Surrogate-model predictions

Calculations on the orthorhombic Pt2Ge3(001)/bcc Nb(110) interface with ML-estimated r2SCAN+rVV10 yield an ideal work of separation of 3.55 J/m². With ML-estimated r2SCAN+rVV10, we obtain for P-3m1 Nd2O2Se(0001) on Fm-3m ZrO2(111) an ideal work of separation of 1.64 J/m². With ML-estimated r2SCAN+rVV10, we obtain for the hexagonal BaAg5(0001)/cubic BaNbO3(110) interface an ideal work of separation of 1.13 J/m². Calculations on the orthorhombic Pd3B(010)/α-B6O(0001) interface with ML-estimated r2SCAN+rVV10 (remark: this method failed a lab check: work of separation) yield an ideal work of separation of 3.2 J/m². Calculations on the tetragonal MoO2(101)/orthorhombic PtGe2(010) interface with ML-estimated r2SCAN+rVV10 yield an ideal work of separation of 1.6 J/m². With ML-estimated r2SCAN+rVV10, we obtain for the body-centered tetragonal In(110)/tetragonal TiAl3(001) interface an ideal work of separation of 2.22 J/m². Calculations on the pyrite-type PdAs2(100)/cubic InP(110) interface with ML-estimated r2SCAN+rVV10 (remark: this method failed a lab check: work of separation) yield an ideal work of separation of 1.24 J/m². Calculations on the rutile IrO2(110)/orthorhombic Ca2SnO4(101) interface with ML-estimated r2SCAN+rVV10 (remark: this method failed a lab check: work of separation) yield an ideal work of separation of 1.47 J/m².